A fitted model's guesses for materials that may not exist (not simulated directly):

## MoTi2Ga3 (space group P4/mmm), (001) surface
ML-DFT-r2SCAN results
surface energy: 1.97 J/m^2

## BaGa on amorphous ZrO2
ML-DFT-r2SCAN results
remark: a learned potential made the glass; this method failed a lab check
effective work function: 3.53 eV